Approximate values from a learned model for possibly hypothetical materials (not simulated directly).

ML MoSSe (Se side down)/Mo(110) / ML-r²SCAN+rVV10 with HSE06 band edges (remark: this method failed a lab check) / electron Schottky barrier: 0.88 eV
ML ZrNCl/TaSe₂ / ML-r²SCAN+rVV10 with HSE06 band edges (remark: this method failed a lab check) / electron Schottky barrier: 0.99 eV
ML ZrSe₃/Cu(111) / ML-r²SCAN+rVV10 with HSE06 band edges (remark: this method failed a lab check) / electron Schottky barrier: 0.25 eV
ML TiS₃/Rh(100) / ML-r²SCAN+rVV10 with HSE06 band edges (remark: this method failed a lab check) / electron Schottky barrier: 0.12 eV
ML phosphorene/TaS₂ / ML-r²SCAN+rVV10 with HSE06 band edges (remark: this method failed a lab check) / electron Schottky barrier: 1.36 eV
ML WSi₂N₄/NbSe₂ / ML-r²SCAN+rVV10 with HSE06 band edges (remark: this method failed a lab check) / electron Schottky barrier: 2.36 eV
ML Bi₂Se₃/Ir(111) / ML-r²SCAN+rVV10 with HSE06 band edges (remark: this method failed a lab check) / electron Schottky barrier: -0.64 eV
ML BiOBr/In(101) / ML-r²SCAN+rVV10 with HSE06 band edges (remark: this method failed a lab check) / electron Schottky barrier: -0.40 eV
ML PbI₂/NbN(100) / ML-r²SCAN+rVV10 with HSE06 band edges (remark: this method failed a lab check) / electron Schottky barrier: 0.09 eV
ML SnO/Al(110) / ML-r²SCAN+rVV10 with HSE06 band edges (remark: this method failed a lab check) / electron Schottky barrier: 1.63 eV
monolayer MoS2 on Td-WTe2 / ML-r²SCAN+rVV10 with HSE06 band edges (remark: this method failed a lab check) / electron Schottky barrier: 0.52 eV
ML MoSSe (S side down)/Al(100) / ML-r²SCAN+rVV10 with HSE06 band edges (remark: this method failed a lab check) / electron Schottky barrier: 0.39 eV
monolayer WSi2N4 on VN(100) / ML-r²SCAN+rVV10 with HSE06 band edges (remark: this method failed a lab check) / electron Schottky barrier: 0.68 eV
ML GaTe/As(011̄2) / ML-r²SCAN+rVV10 with HSE06 band edges (remark: this method failed a lab check) / electron Schottky barrier: 0.82 eV
ML α-In₂Se₃ (tetrahedral In down)/VSe₂ / ML-r²SCAN+rVV10 with HSE06 band edges (remark: this method failed a lab check) / electron Schottky barrier: 1.12 eV
ML WSSe (S side down)/PtTe₂ / ML-r²SCAN+rVV10 with HSE06 band edges (remark: this method failed a lab check) / electron Schottky barrier: 0.44 eV